Learned estimates of DFT results for possibly hypothetical materials:

## film of Sb (0001) on Ta3N5 (110)
ML-r2SCAN+rVV10 with HSE06 band edges results
electron barrier: 0.56 eV

## RuAl(110) on Sc2O3(110) (bixbyite structure)
ML-r2SCAN+rVV10 with HSE06 band edges results
electron barrier: 2.23 eV

## film of NiAl (110) on YF3 (111)
ML-r2SCAN+rVV10 with HSE06 band edges results
electron barrier: 3.73 eV

## CuZn(110) on Zr-ended CaZrO3(010) (orthorhombic perovskite structure)
ML-r2SCAN+rVV10 with HSE06 band edges results
electron barrier: 2.27 eV

## CuZn(110) on MgF2(100) (rutile structure)
ML-r2SCAN+rVV10 with HSE06 band edges results
electron barrier: 2.70 eV

## film of Pt3Sn (111) on β-silicon nitride-type Si3N4 (10−10)
ML-r2SCAN+rVV10 with HSE06 band edges results
electron barrier: 4.08 eV

## film of Au (111) on Ta2O5 (110)
ML-r2SCAN+rVV10 with HSE06 band edges results
electron barrier: 2.71 eV

## W(110) on Sr-ended SrHfO3(101) (orthorhombic perovskite structure)
ML-r2SCAN+rVV10 with HSE06 band edges results
electron barrier: 1.63 eV

## film of Re (0001) on LaOBr (001)
ML-r2SCAN+rVV10 with HSE06 band edges results
electron barrier: 1.42 eV

## film of Cu (001) on Cu2O (111)
ML-r2SCAN+rVV10 with HSE06 band edges results
electron barrier: 0.96 eV

## Sr(111) on Hf-ended SrHfO3(101) (orthorhombic perovskite structure)
ML-r2SCAN+rVV10 with HSE06 band edges results
electron barrier: 0.85 eV

## film of K (110) on Sc2O3 (110)
ML-r2SCAN+rVV10 with HSE06 band edges results
electron barrier: 1.18 eV

## film of Nb (110) on Na2O (111)
ML-r2SCAN+rVV10 with HSE06 band edges results
electron barrier: 2.31 eV

## Tl(0001) on BaSO4(001) (baryte structure)
ML-r2SCAN+rVV10 with HSE06 band edges results
electron barrier: 3.57 eV

## film of Fe (110) on YF3 (010)
ML-r2SCAN+rVV10 with HSE06 band edges results
electron barrier: 3.59 eV

## film of Mo (110) on La-terminated La2SiO5 (010)
ML-r2SCAN+rVV10 with HSE06 band edges results
electron barrier: 1.98 eV

## film of Bi (0001) on KTaO3 (110)
ML-r2SCAN+rVV10 with HSE06 band edges results
electron barrier: -0.24 eV

## film of Bi (0001) on GaN (11−20)
ML-r2SCAN+rVV10 with HSE06 band edges results
electron barrier: 1.34 eV

## film of Al (001) on Nb2O5 (111)
ML-r2SCAN+rVV10 with HSE06 band edges results
electron barrier: 0.31 eV

## film of Fe (110) on AlN (11−20)
ML-r2SCAN+rVV10 with HSE06 band edges results
electron barrier: 2.76 eV

## film of CuPd (110) on WO3 (010)
ML-r2SCAN+rVV10 with HSE06 band edges results
electron barrier: 0.07 eV

## film of Rh (111) on Al-terminated LiAlO2 (101)
ML-r2SCAN+rVV10 with HSE06 band edges results
electron barrier: 3.53 eV

## film of Li (110) on ThO2 (111)
ML-r2SCAN+rVV10 with HSE06 band edges results
electron barrier: 1.21 eV

## film of Rh (001) on Ta2O5 (111)
ML-r2SCAN+rVV10 with HSE06 band edges results
electron barrier: 1.47 eV